Surrogate-model predictions

* 3C-carborundum in F-43m, cubic, Co_{i}-Mg_{C} complex: ML-predicted DFT-HSE06 (remark: shallow levels aren't counted) transition level below conduction band (0/-1) 0.28 eV
* HfZrO4 (hafnium zirconate) in Pc, monoclinic, Mg_{Zr}-Mg_{Hf} complex, long-range-ordered alloy: estimated DFT-HSE06 (remark: shallow levels aren't counted) transition level below conduction band (-2/-4) 3.83 eV
* β-gallium sesquioxide, Na_{Ga}-Fe_{Ga} complex: ML-estimated DFT-HSE06 (remark: shallow levels aren't counted) transition level below conduction band (+2/+1) 3.93 eV
* α-quartz SiO2 in P3221, Nb on Si's site next to a vacancy of O: surrogate DFT-HSE06 (remark: shallow levels aren't counted) transition level below conduction band (0/-1) 1.74 eV
* CaF2 (calcium difluoride) in Fm-3m, cubic, W_{Ca}-Ag_{Ca} complex: ML-predicted DFT-HSE06 (remark: shallow levels aren't counted) transition level below conduction band (-1/-2) 1.12 eV
* C in Fd-3m, Be on C's site next to interstitial N: ML-predicted DFT-HSE06 (remark: shallow levels aren't counted) transition level below conduction band (-1/-2) 0.22 eV
* monoclinic zirconium(IV) oxide, C_{i}-Be_{Zr} complex: ML-DFT-HSE06 (remark: shallow levels aren't counted) transition level below conduction band (-2/-4) 0.79 eV
* β-trisilicon tetranitride, V_{Si}-Be_{Si} complex: ML-DFT-HSE06 (remark: shallow levels aren't counted) transition level below conduction band (-2/-3) 3.38 eV
* bixbyite diindium trioxide in Ia-3, cubic, Li_{In}-Br_{O} complex: ML-DFT-HSE06 (remark: shallow levels aren't counted) transition level below conduction band (+3/+1) 1.85 eV
* α-aluminum(III) oxide, W_{Al}-Fe_{Al} complex: ML-predicted DFT-HSE06 (remark: shallow levels aren't counted) transition level below conduction band (+3/+2) 5.95 eV
* HfO2 in Pca21, Sc on Hf's site next to W on Hf's site: ML-estimated DFT-HSE06 (remark: shallow levels aren't counted) transition level below conduction band (-4/-5) 0.54 eV